Within ML-r2SCAN+rVV10, Cs2S2O6 in P63mc is found to have an elastic shear modulus of 8.8 GPa. Within ML-r2SCAN+U, Ti₃SiO₆ in Pbcm is found to have an elastic shear modulus of 85 GPa. Within ML-r2SCAN+rVV10, the cesium molybdenum phosphide Cs₆MoP₄ in P6₃mc is found to have an elastic shear modulus of 7.9 GPa. Sc2Sn3S6 in P21/c was studied in ML-r2SCAN+rVV10, where its elastic shear modulus equals 24.6 GPa.